Estimated by a model fitted to DFT

Q: What does surrogate r2SCAN+rVV10 give for LuTaO4(010) (P2/c) with a Pt2Si3(0001) (P63/mmc) overlayer (remark: this method failed a lab check: work of separation)?
A: The W_sep is 1 J/m^2.

Task: estimate the surrogate r2SCAN+rVV10 result for P6/mmm LaGa2(0001) on C2/m Pt3Si(11-1).
Answer: W_sep 3.52 J/m^2

Q: What does surrogate r2SCAN+rVV10 give for PtF4(010) (Fdd2) with a Nb6C5(021) (C2/m) overlayer (remark: this method failed a lab check: work of separation)?
A: The W_sep is 4.65 J/m^2.

Task: estimate the surrogate r2SCAN+rVV10 result for AlInAs2(001) (P-4m2) [zincblende (100)] with a CsAu(110) (Pm-3m) overlayer.
Answer: W_sep 0.74 J/m^2

Q: What does surrogate r2SCAN+rVV10 give for RbLuS2(0001) (R-3m) with a KNdTe2(0001) (R-3m) overlayer?
A: The W_sep is 0.76 J/m^2.

Task: estimate the surrogate r2SCAN+rVV10 result for PbSe(100) (Fm-3m) with a RuSi(100) (P213) overlayer.
Answer: W_sep 1.3 J/m^2

Q: What does surrogate r2SCAN+rVV10 give for P-3m1 TiTe2(0001) on Pmmn RuB2(110)?
A: The W_sep is 0.88 J/m^2.

Task: estimate the surrogate r2SCAN+rVV10 result for B6O(0001) (R-3m) with a SrTiO3(100) (Pm-3m) overlayer.
Answer: W_sep 2.22 J/m^2

Task: estimate the surrogate r2SCAN+rVV10 result for CaH2(001) (Pnma) with a W2C(101) (Pbcn) overlayer (remark: this method failed a lab check: work of separation).
Answer: W_sep 2.65 J/m^2

Task: estimate the surrogate r2SCAN+rVV10 result for Cr3C(001) (Pnma) with a TiTe2(0001) (P-3m1) overlayer.
Answer: W_sep 2.04 J/m^2

Task: estimate the surrogate r2SCAN+rVV10 result for Fd-3m MgAl2O4(100) on I4/mmm SnF4(001).
Answer: W_sep 2.16 J/m^2

Q: What does surrogate r2SCAN+rVV10 give for Li3P(0001) (P63/mmc) with a CdS(0001)A (P63mc) overlayer?
A: The W_sep is 1.27 J/m^2.